crystal  space group  case  theory  remark  result
K3Rb3SnBr8  R-3m  -  ML-r2SCAN with spin–orbit coupling  -  r2SCAN band gap with spin-orbit coupling 3.61 eV
Ag₂ScSnTe₄  Pmn2₁, #31  -  ML-HSE06  -  predicted Eg (with SOC) 0.04 eV
Ba2Mg6RhSi  Fm-3m  -  ML-r2SCAN  -  DOS at the Fermi level 0.348 per eV per atom
LuYCu2O4  P-3m1  -  ML-r2SCAN  -  mass density 6.31 g/cm³
CsTa₆Br₁₁  P6₃22, #182  -  ML-r2SCAN+rVV10  -  mh* (∥ c) 5.3 m0
KVTeO₅  Pbca, #61  at 300 K  ML-r2SCAN  -  heat-capacity-weighted anharmonic phonon linewidth as a percentage of frequency 4.80
CsPr(SO₄)₂  Pnna, #52  -  ML-r2SCAN  4f levels left out  slope of Eg versus pressure 42 meV/GPa
Ba₂SrZr₃Sb₃  Pban, #50  -  ML-r2SCAN+rVV10  -  universal anisotropic index 0.65
BaAl2Se4  R-3m  -  ML-r2SCAN+rVV10  -  cohesive energy 4.22 eV atom⁻¹
Ca₃MoP₄  Pmn2₁, #31  -  ML-r2SCAN  -  elastic constant C13 37 GPa
Sc₄N₂SeS₂  C2/m, #12  -  ML-r2SCAN  -  highest LO phonon frequency at Γ 753 cm⁻¹
Sn(100)/NbO(110) interface  -  -  ML-r2SCAN+rVV10  this method failed a lab check  contact angle 1 deg
NaSrVS₄  P2₁/m, #11  -  ML-r2SCAN with spin–orbit coupling  -  conduction-electron spin splitting 0.0 meV
TiNb₂In  P4/mmm, #123  -  ML-r2SCAN  -  lowest plasmon energy 17.5 eV
Bi₃O₃Se  R3̄, #148  -  ML-r2SCAN  probably metallic, and in good metals electrons carry most of the heat  κ_min 0.448 W/(m·K)
Ho3Ta5GaC6N  Fmm2  -  ML-r2SCAN  -  RMS Fermi velocity 4.04 ×10⁵ m/s
TiTa₂NbAs₄  P2/m, #10  -  ML-r2SCAN  -  E_form (SOC) -0.64 eV atom⁻¹
MgPd₃In₄  Im3̄m, #229  -  ML-r2SCAN  -  smallest principal value of unscreened ħω_p 5.90 eV
ordered Al₂CSe₀.₅S₀.₅  I4̄, #82  neutral carbon vacancy, C-rich  ML-r2SCAN  -  total magnetic moment change ΔM 0.00 μ_B
ZnInSn₂  P4/mmm, #123  -  ML-r2SCAN  -  σ_abs/V for a small spherical nanoparticle in water at λ = 400–700 nm 3.79 μm²/μm³
TiIr₆Mg₅  Immm, #71  -  ML-r2SCAN  -  product of resistivity and mean free path 10.1 ×10⁻¹⁶ Ω m²
Sr₃Sc₂TeO₉  P6₃mc, #186  -  ML-r2SCAN  -  specific isochoric heat capacity cv at T = 298 K 0.470 J/g·K
B₂O₃  P3̄m1, #164  (011̄1)-oriented surface  ML-r2SCAN  -  tensile surface stress τ averaged over in-plane directions 0.02 N/m
Mn₅AgTa₃  P6₃/mcm, #193  -  ML-r2SCAN  -  Poisson's ratio 0.233